| formula | space group | functional | interband ε_2 at 2 eV |
|---|---|---|---|
| Ta4B4Rh | I4/mmm, #139 | ML-r2SCAN | 24 |
| Sn4Cu2LaSb2As6 | I4/mmm, #139 | ML-r2SCAN | 26 |
| Ta3RuTe6 | P6322, #182 | ML-r2SCAN | 12 |
| Sr3Ca2Zn3Si9Pd2 | R3m, #160 | ML-r2SCAN | 14 |